Estimates from a network trained on simulations for materials that may not exist (not simulated directly).

When SnPb3F16 [Pbam] is calculated with ML-r2SCAN shifted to the HSE06 gap, the refractive index at 589 nm is 1.62.
We ran ML-r2SCAN shifted to the HSE06 gap on Ba4Ta2O9 [P63/m] and found that its refractive index at 589 nm is 1.93.
We ran ML-r2SCAN+rVV10 shifted to the HSE06 gap on InGa$_{3}$Se$_{4}$ [No. 186] and found that its refractive index at 589 nm is 2.97.
When Ba$_{3}$MnO$_{2}$(BO$_{3}$)$_{2}$ [No. 26] is calculated with ML-r2SCAN shifted to the HSE06 gap, the refractive index at 589 nm is 1.99.
When Na$_{3}$Zn$_{2}$SbO$_{6}$ [No. 12] is calculated with ML-r2SCAN shifted to the HSE06 gap, the refractive index at 589 nm is 1.82.
We ran ML-r2SCAN+rVV10 shifted to the HSE06 gap on Cs$_{4}$Ba$_{4}$Te$_{3}$SeS$_{4}$ [No. 14] and found that its refractive index at 589 nm is 2.40.
When Te$_{3}$SeF$_{5}$ [No. 31] is calculated with ML-r2SCAN+U shifted to the HSE06 gap, the refractive index at 589 nm is 2.67.
When AlIn$_{2}$IrO$_{6}$ [No. 146] is calculated with ML-r2SCAN+U shifted to the HSE06 gap, the refractive index at 589 nm is 2.26.